Estimated by a model fitted to DFT

compound, method, remark, W_sep [J m-2]
AlInP2 (100) [zincblende (110)]/LaFeO3 (100) stack, surrogate r2SCAN+rVV10, -, 2
YCo5 (10-10)/CrB (010) stack, surrogate r2SCAN+rVV10, -, 4.7
ZnSb (010)/Ge (100) stack, surrogate r2SCAN+rVV10, -, 1.1
SrSnO3 (010)/UO3 (100) stack, surrogate r2SCAN+rVV10, -, 1.4
Im-3m Ta(110) on R-3m LiCoO2(0001), surrogate r2SCAN+rVV10, this method failed a lab check: work of separation, 0.8
Pm-3m BaSnO3(100) on P-4m2 InGaAs2(001) [zincblende (100)], surrogate r2SCAN+rVV10, -, 1.5
YNi2 (100)/Ta2Se (001) stack, surrogate r2SCAN+rVV10, -, 1.4
Mo3Ge (100)/In (110) stack, surrogate r2SCAN+rVV10, -, 2.8
LaPd3 (100)/LaYO3 (100) stack, surrogate r2SCAN+rVV10, this method failed a lab check: work of separation, 1.3
CuPd(110) on Mo2N(101) (anti-anatase structure), surrogate r2SCAN+rVV10, "this method has passed no lab check, and failed one on pairs that react", 3.2
Ta5B6 (111)/hexagonal NbN (10-10) stack, surrogate r2SCAN+rVV10, -, 2.6
trigonal GeO2 (10-11)/trigonal SiO2 (10-11) stack, surrogate r2SCAN+rVV10, -, 3.5
AlB2 (0001)/TiW (111) [bcc (111)] stack, surrogate r2SCAN+rVV10, -, 4.4
NbAu2 (10-10)/TeO3 (01-12) stack, surrogate r2SCAN+rVV10, this method failed a lab check: work of separation, 7.1
P63/mmc Ti3Al(10-10) on P63/mmc Tc(0001), surrogate r2SCAN+rVV10, -, 5
I4/m Zr5Te4(110) on Cmcm YGe3(021), surrogate r2SCAN+rVV10, -, 1.1
TiSi2 (010) (Cmcm)/HfSi (210) stack, surrogate r2SCAN+rVV10, -, 3.1
Zr3Al3C5 (0001)/LaNi2 (111) stack, surrogate r2SCAN+rVV10, -, 2.3
HfW2 (111)/YCu5 (11-21) stack, surrogate r2SCAN+rVV10, -, 4.1
ScPd3 (111)/ThRh3 (100) stack, surrogate r2SCAN+rVV10, -, 3.5
AgBr (110)/ScAuSn (110) stack, surrogate r2SCAN+rVV10, -, 1.3
YbIn (111)/hexagonal MoTe2 (0001) stack, surrogate r2SCAN+rVV10, this method failed a lab check: work of separation, 0.8
Ir (110)/Pt3Te4 (0001) stack, surrogate r2SCAN+rVV10, -, 2.4
Ir3Ge7 (100)/ZrRh3 (100) stack, surrogate r2SCAN+rVV10, -, 4.1
Nb6C5 (021)/Yb (100) stack, surrogate r2SCAN+rVV10, -, 2.3
Pm-3m TiIr3(100) on P6/mmm YB2(10-10), surrogate r2SCAN+rVV10, -, 6.1
NbTe4 (110)/Fe (110) stack, surrogate r2SCAN+rVV10, -, 1.9
C2/m NbTe2(20-1) on P42/mnm MoO2(100), surrogate r2SCAN+rVV10, -, 0.4
Ag (111)/HfSi (001) stack, surrogate r2SCAN+rVV10, -, 2.3
Cmc21 Si2N2O(100) on P3121 GaPO4(0001), surrogate r2SCAN+rVV10, -, 1.6
Pm-3m RbMnF3(100) on Cmme Pb2OClF(010), surrogate r2SCAN+rVV10, -, 0.4
P6222 NbSi2(0001) on P-3m1 HfTe2(0001), surrogate r2SCAN+rVV10, -, 1